Estimates, from a fitted model

Columns: ML-estimated fundamental gap [eV]; ML-estimated average volume per atom [Å³]; ML-estimated melting temperature [K]; ML-estimated rigidity modulus [GPa]; ML-estimated thermal conductivity [W/(m K)]
ErTaCr6Mn3S16 1.01, 18.0, 1526, 42, 1.94
Cs2SnB2S4 2.77, 28, 920, 10, 0.97
Ca3Ni5S8 0.61, 17.1, 1438, 39, 2.62
Ti4Pb2S9Br2 1.17, 22, 1233, 21, 1.07
Li0.25Na0.75Bi3Cl2O4 3.27, 18.3, 1024, 23, 0.89
Rb3Ta2Se11F 1.64, 29, 880, 9, 0.59
Ca2HgN2 1.42, 17.5, 1516, 42, 4.90
DyAgTe2 1.17, 29, 1365, 22, 0.89
In2Y(PO4)3 4.87, 12.5, 1670, 50, 3.39
Mo0.8W0.2S2 1.97, 17.7, 1522, 41, 71
SrTaAs2O8 4.15, 14.5, 1507, 37, 2.77
Ba3CdSe4 2.68, 32, 1610, 21, 1.10
KV2N3O13 2.62, 13.5, 593, 14, 1.59
CoTa2Nb2O11 2.49, 11.7, 1837, 80, 2.09
RbHf0.2Se1.8O6 4.39, 16.6, 854, 15, 1.57
LiNb3Ag2O10 2.49, 11.8, 1409, 51, 1.76
KGdZnS3 3.56, 25, 1475, 20, 1.49
Na5InO4 (P21/m, #11) 3.26, 14.8, 1323, 27, 4.31
GaN0.69Sb0.31 0.93, 15.7, 1347, 61, 10.9
BaTe0.6Se0.35S0.05 (Fm-3m, #225) 3.03, 39, 1923, 20, 2.40
Cd0.79Zn0.5S0.21Se0.5 1.33, 24, 1208, 21, 1.32
Fe(NOS)2 (C2/m, #12) 2.37, 16.6, 637, 15, 3.57
SnZr0.33Ti0.67Se3 0.69, 24, 1129, 19, 0.77
Ge2PRbS3Se3 2.43, 27, 777, 11, 0.79